According to ML-r2SCAN+rVV10 with HSE06 band edges, a film of SiO2(100) (P41212) on PbTiO3(100) (P4mm) has a valence offset (film less substrate) of -1.84 eV.

According to ML-r2SCAN+rVV10 with HSE06 band edges, P63mc ZnS(10-10) [4H polytype] on C2/c Nb2O5(001) has a valence offset (film less substrate) of 2.35 eV.

According to ML-r2SCAN+rVV10 with HSE06 band edges, F-43m InSb(110) on Pnma SrMgO2(001) has a valence offset (film less substrate) of 2.95 eV.

According to ML-r2SCAN+rVV10 with HSE06 band edges, P-4m2 Ga2AsP(001) [zincblende (100)] on P4/nmm SmSF(001) (remark: 4f levels left out) has a valence offset (film less substrate) of 2.05 eV.